# A fitted model's guesses for possibly hypothetical materials

ML-HSE06 gives ordered Sr0.75Ca0.25O (P4/mmm) a predicted band gap with SOC of 4.8 eV.